Learned estimates of DFT results

Calculations on a Li2 O15 Pa1 Rb5 Te2 U1(010) slab (No. 2) (from the bulk band edges) with ML-r2SCAN yield a valence band maximum below the vacuum level of 4.54 eV.
With ML-r²SCAN+rVV10 with HSE06 band edges, we obtain for 1L-PtSe2/TiN(100) (remark: this method failed a lab check) a Schottky barrier to the conduction band of 0.49 eV.
With ML-r²SCAN+rVV10, we obtain for Pm-3m TlCl(110) deposited on P2/c ScTaO4(110) (remark: this method failed a lab check) a work of separation of 0.66 J/m².
Calculations on As1 Ge5 Te4 (No. 139) with ML-r²SCAN+rVV10 yield an ω_p of 4.30 eV.